Estimates only: a machine-learned model predicted what each named method would give, and no value below is a calculation or measurement. Some random noise has been added.

In the ML-r²SCAN description of a layer of Pt (001) on a substrate of Li-terminated LiAlO2 (101) (γ-LiAlO2 structure) with 1/3 ML of Si sandwiched between them (remark: not checked against measurements), the interfacial work of separation (both surfaces relaxed, impurity retained by the one that binds it more strongly) is 1.40 J m-2.
Within the ML-r²SCAN approximation, the relaxed work of separation (impurity left on the energetically preferred surface) for an interface holding an amount of B equivalent to 0.88 ML between Ag (001) and SrO (001) (rock salt structure) (remark: not checked against measurements) takes the value 1.2 J m-2.
In the case of the Ag (001)/BaF2 (111) (fluorite structure) interface with 7.1e14 atoms/cm² of S (remark: not checked against measurements), the relaxed film-substrate work of separation from ML-r²SCAN is about 0.26 J m-2.
Note that the ML-r2SCAN+rVV10 relaxed film-substrate work of separation for the Ga (010)/BeO (11-20) (wurtzite structure) interface after the addition of S impurities at 1.4e15 cm⁻² (remark: this method failed a lab check: a work of adhesion's change between two substrates) is 0.3 J m-2.
This section concerns an interface holding 2.4 N atoms per square nanometre between Cu (001) and TaN (110) (rock salt structure) (remark: this method has passed no lab check, and failed one on pairs that react), whose relaxed work of separation (cost per unit area of detaching the film, with the impurity on the more favourable face) in ML-r2SCAN+rVV10 is about 2.55 J m-2.
Within ML-r²SCAN, the relaxed separation energy per unit area for Cd (0001) deposited over 1.8 Cl atoms per square nanometre on RhSi (001) (FeSi structure) (remark: not checked against measurements) comes to 1.05 J m-2.
For an overlayer of Nb (110) on La2O3 (0001) (A-type sesquioxide structure) with S at 1/4 monolayer coverage at the buried interface (remark: this method failed a lab check: a work of adhesion's change between two substrates), the relaxed separation energy per unit area expected from ML-r2SCAN+rVV10 is 1.4 J m-2.
For a system consisting of a layer of Ir (001) on a substrate of Al2O3 (0001) (corundum structure) with H at 10.2 atoms per nm² sandwiched between them (remark: this method failed a lab check: a work of adhesion's change between two substrates), the ML-r2SCAN+rVV10 relaxed work of separation (cost per unit area of detaching the film, with the impurity on the more favourable face) is 0.99 J m-2.
Modelling TiN (001) bonded to HfSi (111) (FeB structure) with an amount of Ti equivalent to 1/4 ML in between (remark: not checked against measurements) with ML-r²SCAN, one finds that the relaxed work of separation (cost per unit area of detaching the film, with the impurity on the more favourable face) is about 1.63 J m-2.
As for an interface holding S at a coverage of 0.95 ML between W (110) and MgO (110) (rock salt structure) (remark: this method failed a lab check: a work of adhesion's change between two substrates), the interfacial work of separation with ML-r2SCAN+rVV10 comes out at about 0.7 J m-2.
For the relaxed separation work for an overlayer of Au (001) on WB (112) (α-MoB structure) with 13.0 atoms of C per square nanometre at the buried interface (remark: this method has passed no lab check, and failed one on pairs that react), the ML-r2SCAN+rVV10 value is 1.4 J m-2.
